Note: every value here is a machine-learned estimate of the named method's result; none was calculated or measured. Some random noise has been added.

With the surrogate HSE06 functional, the interstitial-to-cluster binding energy for the Zr_i defect added to the BeV complex in diamond cubic Si (Fd-3m) (remark: all defects neutral) works out to about 4.05 eV.
Note on an interstitial Hf atom at the interface of Si(110) with an overlayer of In (remark: an idealized interface): interface segregation energy (lowest-energy interface site minus semiconductor bulk site) with surrogate r2SCAN is -1.91 eV.
The surrogate r2SCAN prediction for the dopant segregation energy (best interface site relative to the semiconductor interior, negative if the interface is preferred) of interstitial B at the plane of contact between HfO₂ and Si(001) (remark: an idealized interface; a learned potential made the glass) is about -2.4 eV.
The segregation energy per dopant atom that surrogate r2SCAN assigns to an interstitial Cr atom at the ZrSi₂ (C49)/SiGe(110) interface (remark: an idealized interface) is about -2.2 eV.
Within the surrogate r²SCAN+rVV10 approximation, the work of adhesion (energy per area to part the interface into relaxed surfaces, leaving the impurity where the energy is lower) for the Ag(001)/W₂C(111) interface with a sheet density of 8.2e14 Cl atoms per cm² (remark: this method has passed no lab check, and failed one on pairs that react) takes the value 0.7 J m-2.
For a complex of Ca on the Ge site and a H interstitial (Ca_Ge–H_i) in zinc-blende Si0.5Ge0.5 (an ordered alloy), the binding energy Eb (positive = bound) for neutral defects expected from surrogate HSE06 is about 2.3 eV.
For the Se_C–Sb_C complex in 4H-carborundum, the binding energy for neutral defects (energy cost of separating the pair) expected from surrogate HSE06 is -0.14 eV.
Within surrogate r2SCAN, the dopant segregation energy (positive if the dopant prefers the semiconductor interior to every interface site) for an extra Fe atom between lattice sites at the junction of Nb and Ge(001) (remark: an idealized interface) comes to -2.7 eV.
The film-substrate work of separation (including relaxation, with the impurity remaining on the surface where it is more stable) that surrogate r2SCAN assigns to a film of AgMg(110) on IrO₂(100) with 9.4e14 H atoms per square centimetre at the interface (remark: not checked against measurements) is 2.5 J m-2.
